Surrogate-model predictions

Task: estimate the estimated r²SCAN+rVV10 result for Fm-3m Pb(100) on I4/mmm Pt2Si(101).
Answer: work of separation 1.86 J/m²

Task: estimate the estimated r²SCAN+rVV10 result for an AuCu3-type TmIn3(110)/hexagonal Nb5N6(0001) stack.
Answer: work of separation 2.38 J/m²

Task: estimate the estimated r²SCAN+rVV10 result for a monoclinic XeF3(10-1)/tetragonal BaSe3(100) stack.
Answer: work of separation 1.49 J/m²

Task: estimate the estimated r²SCAN+rVV10 result for an orthorhombic Pd3Te2(110)/orthorhombic NiSi(001) stack.
Answer: work of separation 2.61 J/m²

Q: What does estimated r²SCAN+rVV10 give for a hexagonal K3As(0001)/P-AuBr(001) stack?
A: The work of separation is 0.63 J/m².

Q: What does estimated r²SCAN+rVV10 give for an orthorhombic Zr3AlN(021)/hexagonal NiSb(0001) stack?
A: The work of separation is 4 J/m².

Q: What does estimated r²SCAN+rVV10 give for WO2(111) covered by Re(0001) (remark: this method has passed no lab check, and failed one on pairs that react)?
A: The work of separation is 2.82 J/m².

Task: estimate the estimated r²SCAN+rVV10 result for a hexagonal Co(10-10)/trigonal SiO2(10-10) stack (remark: this method failed a lab check: work of separation).
Answer: work of separation 2.59 J/m²

Task: estimate the estimated r²SCAN+rVV10 result for a CsCl-type LiTl(100)/monoclinic ZrO2(11-1) stack (remark: this method failed a lab check: work of separation).
Answer: work of separation 1.22 J/m²

Task: estimate the estimated r²SCAN+rVV10 result for a fcc Pt(110)/cubic Na2S(110) stack (remark: this method failed a lab check: work of separation).
Answer: work of separation 1.59 J/m²

Task: estimate the estimated r²SCAN+rVV10 result for a cubic Ir(100)/hcp Os(0001) stack.
Answer: work of separation 6.1 J/m²

Q: What does estimated r²SCAN+rVV10 give for a TiO2(100) (P42/mnm)/tetragonal ZnCN2(100) stack?
A: The work of separation is 0.46 J/m².